Approximate values from a learned model for materials that may not exist (not calculations)

Sr6Ge [P-3m1] was studied in ML-DFT-r2SCAN, where its interband contribution to ε2 at 5 eV equals 1.93.
Within ML-DFT-r2SCAN, LaRh₂SnAs [P4/nmm, No. 129] is found to have an interband contribution to ε2 at 5 eV of 8.32.
Within ML-DFT-r2SCAN, Y6GeSi2S3 [P-6m2] is found to have an interband contribution to ε2 at 5 eV of 6.82.
YFe₂CP [R3m, No. 160] was studied in ML-DFT-r2SCAN, where its interband contribution to ε2 at 5 eV equals 8.8.
Within ML-DFT-r2SCAN, La₃Ta₃Al₃Zn₆Rh₈ [P4/mmm, No. 123] is found to have an interband contribution to ε2 at 5 eV of 8.45.
Within ML-DFT-r2SCAN, Ti2HfGe [Cmcm] is found to have an interband contribution to ε2 at 5 eV of 9.1.
Au₃GeBi [Pmn2₁, No. 31] was studied in ML-DFT-r2SCAN, where its interband contribution to ε2 at 5 eV equals 5.98.
RhPtAuB [R3m] was studied in ML-DFT-r2SCAN, where its interband contribution to ε2 at 5 eV equals 7.74.
SrNiAl₄Ge₂ [P4/mmm, No. 123] was studied in ML-DFT-r2SCAN, where its interband contribution to ε2 at 5 eV equals 8.5.
TaMoO [P1̄, No. 2] was studied in ML-DFT-r2SCAN, where its interband contribution to ε2 at 5 eV equals 11.7.
Within ML-DFT-r2SCAN, Ti₂Mn₄Ga₃Ru₃ [I4/mmm, No. 139] is found to have an interband contribution to ε2 at 5 eV of 10.1.
ZrCo₄Ga₅ [P4/mmm, No. 123] was studied in ML-DFT-r2SCAN, where its interband contribution to ε2 at 5 eV equals 11.3.
Li₂Gd₅MgFe₂ [Cmmm, No. 65] was studied in ML-DFT-r2SCAN, where its interband contribution to ε2 at 5 eV equals 4.48.
Within ML-DFT-r2SCAN, CrPd₆Zn [P4/mmm, No. 123] is found to have an interband contribution to ε2 at 5 eV of 5.76.
LaPtCu [I4mm] was studied in ML-DFT-r2SCAN, where its interband contribution to ε2 at 5 eV equals 7.87.
Ba₂LaReO₆ [Fm3̄m, No. 225] was studied in ML-DFT-r2SCAN, where its interband contribution to ε2 at 5 eV equals 2.80.